orthorhombic Hg1 S3 Sn1(110) surface (space group C2221), from the bulk band edges by ML-r²SCAN+rVV10 -> ionization energy 6.30 eV
MoBO3 (space group R-3c), (10-10) surface, from the bulk band edges by ML-HSE -> ionization energy 6.57 eV
monoclinic ordered BaSe0.2S0.8(010) surface (space group C2/m), from the bulk band edges by ML-HSE -> ionization energy 4.85 eV
monoclinic Lu1 O4 Sc1(010) surface (space group C2/c), from the bulk band edges by ML-r²SCAN -> ionization energy 6.44 eV
BaMg2Bi2 (space group I4/mmm), (103) surface, from the bulk band edges by ML-HSE -> ionization energy 3.75 eV
rhombohedral Al1 Ir1 Se3(11-20) surface (space group R3m), from the bulk band edges by ML-HSE -> ionization energy 5.74 eV
mikasaite (Fe2(SO4)3), (0001) facet, from the bulk band edges by ML-r²SCAN+rVV10 -> ionization energy 8.88 eV
triclinic C12H10Eu2O16(101) surface (space group P-1), from the bulk band edges by ML-r²SCAN+rVV10 -> ionization energy 6.93 eV